Learned estimates of DFT results for possibly hypothetical materials

| compound | space group | case | functional | result |
|---|---|---|---|---|
| La3Te4 | I-43d | (110) surface | an ML model of the study of adsorption in HSE06+D4 (starting from r²SCAN's structures) | ΔE_ads of H (HSE06-D4) -0.84 eV |
| ordered Hf1.5Zr0.5Si(11-21) | #189 | - | ML-RPBE | E_ads(H) from RPBE -1.26 eV |
| Al2SmLaSe2O12(0001) | #163 | - | ML-RPBE | DFT-RPBE OH adsorption energy 1.30 eV |
| ordered Ba0.5Sr0.5Au(113) | #38 | - | ML-RPBE | E_ads(S) from RPBE -1.98 eV |
| Ga2GeTe(110) | #122 | - | ML-DFT (r2SCAN) | O adsorption energy (r2SCAN) 0.16 eV |
| FeMn3As4(10-10) | #164 | - | ML-DFT (r2SCAN) | F adsorption energy (r2SCAN) -0.79 eV |
| Mg4Ir5(301) | #139 | - | ML-DFT (r2SCAN) | F adsorption energy (r2SCAN) -1.70 eV |
| CoNaN(001) | #51 | - | ML-RPBE | E_ads(H) from RPBE 0.02 eV |
| Tl2CdSiS4 | I-42m | (102) surface | ML-DFT (r2SCAN) | ΔE_OH* (r2SCAN) 0.68 eV |
| Sn3NiNd(130) | #65 | - | ML-DFT (r2SCAN) | H adsorption energy (r2SCAN) -0.32 eV |
| TiNiZn5 | P4/mmm | (001) surface | an ML model of the study of adsorption in HSE06+D4 (starting from r²SCAN's structures) | ΔE_ads of H (HSE06-D4) -0.37 eV |
| Cu15Sc3Hf5As11(0001) | #166 | - | ML-RPBE | E_ads(H) from RPBE -0.13 eV |
| Bi2CdCaSr(110) | #2 | - | an ML model of the study of adsorption in HSE06+D4 (starting from r²SCAN's structures) | E_ads of CO (HSE06+D4) -0.44 eV |
| scandium diboride (ScB2) | #191 | (10-11) surface plane | ML-RPBE | E_ads(O) from RPBE -2.18 eV |
| Ga2Ba(11-22) | #191 | - | ML-RPBE | E_ads(H) from RPBE -0.30 eV |
| Ga6PdLa(001) | #123 | - | ML-DFT (r2SCAN) | ΔE_H2O* (r2SCAN) -0.72 eV |
| Ir3TeSe7(10-14) | #146 | - | ML-RPBE | DFT-RPBE CO adsorption energy -1.57 eV |
| LiGeSeS(100) | #14 | - | ML-DFT (r2SCAN) | C adsorption energy (r2SCAN) 4.80 eV |
| Al3Sc5La(11-22) | #193 | - | ML-DFT (r2SCAN) | ΔE_OH* (r2SCAN) -2.84 eV |
| ScBiTe3 | Cmc21 | (010) surface | an ML model of the study of adsorption in HSE06+D4 (starting from r²SCAN's structures) | ΔE_ads of H (HSE06-D4) 1.21 eV |
| ordered AlSb0.125As0.875(110) | #216 | - | an ML model of the study of adsorption in HSE06 (starting from r²SCAN's structures) | S adsorption energy (HSE06) -0.34 eV |
| Lu3Ni6Si2 | Im-3m | (321) surface | ML-DFT (r2SCAN) | ΔE_NH3* (r2SCAN) -1.33 eV |
| Au2HfRh4Al | I4/mmm | (001) surface | ML-DFT (r2SCAN) | H adsorption energy (r2SCAN) -0.23 eV |
| Ac4TeS3 | Pnnm | (101) surface | ML-DFT (r2SCAN) | ΔE_CO* (r2SCAN) -1.51 eV |